These calculated values have been blurred a little, so none is exact

Q: What does approximate HSE06 give for a single Mg atom replacing Al adjacent to one H atom in an interstitial position in θ-Al2O3?
A: The position of the 0/-2 level above the VBM is 4.41 eV.

Q: What does approximate HSE06 give for the Mg_Hf-Mg_Hf complex in monoclinic HfO2 [P21/c] (remark: Mg_Hf–Mg_Hf(-4) may not be converged)?
A: The thermodynamic -2/-4 level above the valence band is 1.98 eV.

Q: What does approximate HSE06 give for substitutional B on the N site adjacent to B on the N sublattice in h-BN [P63/mmc]?
A: The ε(0/-1) above the valence band maximum is 4.38 eV.

Q: What does approximate HSE06 give for a complex of C in place of one O atom and Zn in place of one Ga atom in beta-Ga2O3?
A: The energy of the -1/-2 transition above the valence band top is 4.37 eV.

Task: estimate the approximate HSE06 result for a N_O substitution in HfZrO4 [Pc] (an ordered alloy) (remark: the host may rearrange around N_O(+5); N_O(+5) may not be converged).
Answer: transition level above valence band (+5/+3) 1.25 eV

Task: estimate the approximate HSE06 result for Sc substituting for Zr paired with Ta substituting for Zr in monoclinic ZrO2.
Answer: +2/+1 level, VBM-referenced 0.21 eV

Q: What does approximate HSE06 give for a complex of gallium at an aluminum site and a vacancy on the aluminum site in wurtzite AlN [P63mc] (remark: Ga_Al–v_Al can rearrange into a lower defect)?
A: The +1/0 level, VBM-referenced is 0.51 eV.